Machine-learning estimates, not calculations

With ML-r2SCAN+rVV10, we obtain for the I4/mmm WSi2(110)/Pnnm Pd2B(010) interface an interfacial work of separation of 3 J/m^2.
Calculations on the Fm-3m Al(110)/P6_3/mmc AuSn(10-11) interface with ML-r2SCAN+rVV10 yield an interfacial work of separation of 1.93 J/m^2.
Calculations on the P-6m2 WC(10-10)/R-3m CuAlO2(11-20) interface with ML-r2SCAN+rVV10 (remark: this method failed a lab check: work of separation) yield an interfacial work of separation of 1.36 J/m^2.
With ML-r2SCAN+rVV10, we obtain for the P6_3/mmc Nb2AlC(0001)/Pm-3m MgAu(111) interface an interfacial work of separation of 3.21 J/m^2.
Calculations on the R-3m Sb(0001)/P6_3mc Ru7B3(0001) interface with ML-r2SCAN+rVV10 yield an interfacial work of separation of 2.78 J/m^2.
With ML-r2SCAN+rVV10, we obtain for the Pm-3n Nb3Pt(100)/Fm-3m NaF(100) interface (remark: this method failed a lab check: work of separation) an interfacial work of separation of 0.76 J/m^2.
Calculations on the P-3m1 Zr5Te6(11-20)/F-43m ZnSe(110) interface with ML-r2SCAN+rVV10 (remark: this method failed a lab check: work of separation) yield an interfacial work of separation of 0.74 J/m^2.
With ML-r2SCAN+rVV10, we obtain for the Imm2 Cu2SnTe3(101)/P-3m1 BaMg2Sb2(0001) interface (remark: this method failed a lab check: work of separation) an interfacial work of separation of 0.64 J/m^2.
With ML-r2SCAN+rVV10, we obtain for R-3m Ti5Al2C3(0001) on Fm-3m NaI(100) (remark: this method failed a lab check: work of separation) an interfacial work of separation of 0.8 J/m^2.
With ML-r2SCAN+rVV10, we obtain for the Cmce P(010)/P2_1/c ZrO2(111) interface an interfacial work of separation of 0.31 J/m^2.
With ML-r2SCAN+rVV10, we obtain for the Fd-3m HfMo2(111)/Fd-3m TiW(110) [bcc (110)] interface an interfacial work of separation of 5.1 J/m^2.
With ML-r2SCAN+rVV10, we obtain for the I4/m Ti4O5(001)/P4/mcc NbTe4(100) interface an interfacial work of separation of 1.18 J/m^2.
Calculations on the P-3m1 SnSe2(0001)/Fddd Sc2Se3(001) interface with ML-r2SCAN+rVV10 yield an interfacial work of separation of 0.32 J/m^2.
Calculations on Pmmn Cu3Sn(100) on R-3m Pt3Te4(0001) with ML-r2SCAN+rVV10 yield an interfacial work of separation of 0.8 J/m^2.
Calculations on the Fm-3m Xe(110)/Cmcm BaZnOS(110) interface with ML-r2SCAN+rVV10 yield an interfacial work of separation of 0.2 J/m^2.
With ML-r2SCAN+rVV10, we obtain for La(001) on NiGe(111) (MnP structure) (remark: this method has passed no lab check, and failed one on pairs that react) an interfacial work of separation of 2.73 J/m^2.
With ML-r2SCAN+rVV10, we obtain for the TaN(001) (rock salt type)/La(111) interface (remark: this method has passed no lab check, and failed one on pairs that react) an interfacial work of separation of 2.36 J/m^2.
With ML-r2SCAN+rVV10, we obtain for the C2/c Ba2ZnO3(010)/Cmcm BaPdS2(110) interface an interfacial work of separation of 0.61 J/m^2.
Calculations on the Fm-3m Al(100)/P4_2/mnm IrO2(100) interface with ML-r2SCAN+rVV10 yield an interfacial work of separation of 4.83 J/m^2.
Calculations on the I4/mcm Zr2Si(101)/I4/mmm WSi2(101) interface with ML-r2SCAN+rVV10 yield an interfacial work of separation of 3.75 J/m^2.
With ML-r2SCAN+rVV10, we obtain for the P6/mmm CoSn(20-21)/Fd-3m ZrW2(111) interface an interfacial work of separation of 4.21 J/m^2.
Calculations on the C2/m Gd3BiO3(20-1)/Fm-3m CaF2(111) interface with ML-r2SCAN+rVV10 yield an interfacial work of separation of 0.96 J/m^2.
With ML-r2SCAN+rVV10, we obtain for the Pbcn V2C(111)/I4_1/amd Sn(100) interface an interfacial work of separation of 2.83 J/m^2.
Calculations on Fm-3m TiN(100) on Pm-3m YZn(100) with ML-r2SCAN+rVV10 yield an interfacial work of separation of 1.94 J/m^2.
Calculations on the Fm-3m Co(100)/Pm-3m FeNi3(111) interface with ML-r2SCAN+rVV10 yield an interfacial work of separation of 4.61 J/m^2.
Calculations on the Pnma HfSi(110)/P6_3/mmc Ti(0001) interface with ML-r2SCAN+rVV10 yield an interfacial work of separation of 3.88 J/m^2.
Calculations on the P4/nmm PrOCl(001)/C2/c Li3TaO4(001) interface with ML-r2SCAN+rVV10 yield an interfacial work of separation of 0.64 J/m^2.
Calculations on the F-43m ZrCoBi(110)/Fd-3m La2Zr2O7(110) interface with ML-r2SCAN+rVV10 yield an interfacial work of separation of 1.1 J/m^2.
Calculations on the Sr-terminated orthorhombic perovskite-structured SrHfO3(010)/Sc(0001) interface with ML-r2SCAN+rVV10 (remark: this method failed a lab check: a work of adhesion's change between two substrates) yield an interfacial work of separation of 1.44 J/m^2.
With ML-r2SCAN+rVV10, we obtain for the P4_2/mnm RuIn3(001)/Fm-3m MgS(100) interface an interfacial work of separation of 0.46 J/m^2.
Calculations on the I4_1/amd YSi2(001)/Fm-3m Rh(110) interface with ML-r2SCAN+rVV10 yield an interfacial work of separation of 5.03 J/m^2.
With ML-r2SCAN+rVV10, we obtain for the rock salt-structured KBr(110)/Au(001) interface (remark: this method failed a lab check: a work of adhesion's change between two substrates) an interfacial work of separation of 0.49 J/m^2.